Estimated by a model fitted to DFT

alpha-quartz SiO2 (space group P3221), complex of Na replacing a Si atom and a Na atom at an interstitial site
functional: ML-HSE06
pair binding energy at total charge 0: 2.33 eV

cubic BN, Ga on B's site next to P on N's site
functional: estimated HSE06
remark: shallow levels aren't counted
-1/-2 thermodynamic level (from VBM): 5.73 eV

zinc-blende GaAs, O_As-K_i complex
functional: ML-estimated HSE06
neutral-state association energy: 1.35 eV

θ-Al2O3 (space group C2/m), complex of Hf substituting for Al and Cl substituting for O at nearest-neighbour separation
functional: estimated HSE06
binding energy (positive if they attract) (Cl_O(-1) + Hf_Al(-1) → Cl_O–Hf_Al(-2)): 0.83 eV

baddeleyite-type HfO2, Si on O's site next to Zr on Hf's site
functional: surrogate HSE06
binding energy (positive if they attract) (Si_O(0) + Zr_Hf(0) → Si_O–Zr_Hf(0)): 0.16 eV

SiGe, ordered as zinc blende (the real alloy is random), substitutional Bi on the Ge site adjacent to C substituting for Ge
functional: ML-estimated HSE06
binding energy for E_F pinned at mid-gap: 0.13 eV

GaN (space group P63mc), -2 state of W_Ga with a neighbouring V_Ga, wurtzite
functional: ML-estimated r2SCAN
kinetic barrier to long-range diffusion: 2.76 eV

α-quartz GeO2 (space group P3121), Ag on Ge's site next to Ca on Ge's site
functional: surrogate HSE06
binding energy (positive if they attract) (Fermi level at the host's own trapped hole's level): 0.9 eV